# Predictions of a model fitted to DFT for known or invented materials (not first-principles results)

[ML-r²SCAN] TaCo3PO8 (Cm): modulus of elasticity in shear = 52 GPa
[an ML model of the study of a defect (r²SCAN+rVV10, against HSE06's band edges)] Bi2GeS4 (R-3m), interstitial nickel (Ni_i) (remark: further charges may be stable): defect formation energy at mid-gap under the most favorable growth conditions = 0.33 eV